Predictions of a model fitted to DFT for known or invented materials (not simulated directly):

At the ML-r²SCAN level, Ag1 Cu1 F5 (C2/c) shows an enthalpy of formation of -1.47 eV per atom.
At the ML-r2SCAN+rVV10 level, AcLi11F2P2(PO4)4 (Imm2) shows an enthalpy of formation of -2.54 eV per atom.
At the ML-r²SCAN level, In6 Ni1 Pd1 Y4 (P3) shows an enthalpy of formation of -0.66 eV per atom.
According to ML-r2SCAN+rVV10, Hf1 In2 Pd2 Te6 (P2₁/m) has an enthalpy of formation of -0.52 eV per atom.